At the ML-r2SCAN with HSE06 band edges level, NbB2 on top of ZnO (0001) (remark: this method failed a lab check) shows a Schottky barrier Φn of -0.25 eV.
According to ML-r2SCAN with HSE06 band edges, Sc5Sn3 on Si(111) (remark: this method failed a lab check) has a Schottky barrier Φn of 0.21 eV.
According to ML-r2SCAN with HSE06 band edges, Sc5Sn3 on Ge(111) (remark: this method failed a lab check) has a Schottky barrier Φn of 0.40 eV.
At the ML-r2SCAN with HSE06 band edges level, Co on Si(110) (remark: this method failed a lab check) shows a Schottky barrier Φn of 0.58 eV.
According to ML-r2SCAN with HSE06 band edges, TaPd2 on top of 6H-SiC (000-1) (remark: this method failed a lab check) has a Schottky barrier Φn of 1.06 eV.
According to ML-r2SCAN with HSE06 band edges, ScNi on top of AlGaN2 (0001) (remark: this method failed a lab check) has a Schottky barrier Φn of 1.06 eV.
According to ML-r2SCAN with HSE06 band edges, ZrGe on top of AlGaN2 (0001) (remark: this method failed a lab check) has a Schottky barrier Φn of 1.66 eV.
At the ML-r2SCAN with HSE06 band edges level, VB2 on top of CdS (10-10) (remark: this method failed a lab check) shows a Schottky barrier Φn of 0.06 eV.
According to ML-r2SCAN with HSE06 band edges, Ti2N on top of AlAs (001) (remark: this method failed a lab check) has a Schottky barrier Φn of 0.87 eV.
According to ML-r2SCAN with HSE06 band edges, Ni2Si on top of AlN (10-10) (remark: this method failed a lab check) has a Schottky barrier Φn of 2.71 eV.
At the ML-r2SCAN with HSE06 band edges level, ErAu2 on O-terminated diamond(110) (remark: this method failed a lab check; 4f levels left out) shows a Schottky barrier Φn of 3.56 eV.
At the ML-r2SCAN with HSE06 band edges level, RhPb on top of CdS (0001) (remark: this method failed a lab check) shows a Schottky barrier Φn of 0.15 eV.
According to ML-r2SCAN with HSE06 band edges, Mg5Ga2 on top of Si (100) (remark: this method failed a lab check) has a Schottky barrier Φn of 0.34 eV.
According to ML-r2SCAN with HSE06 band edges, Rh3Te2 on top of Ga2AsSb (001) (remark: this method failed a lab check) has a Schottky barrier Φn of 0.27 eV.
At the ML-r2SCAN with HSE06 band edges level, AuSn on top of H-terminated diamond (100) (remark: this method failed a lab check) shows a Schottky barrier Φn of 4.91 eV.
At the ML-r2SCAN with HSE06 band edges level, HfB2 on top of AlAs (001) (remark: this method failed a lab check) shows a Schottky barrier Φn of 0.71 eV.